Properties predicted by machine learning for real and hypothetical materials (not calculations).

SrHF3 (Pna21, orthorhombic) was studied in ML-r2SCAN+rVV10, where its hole eff. mass (c direction) equals 15 m0.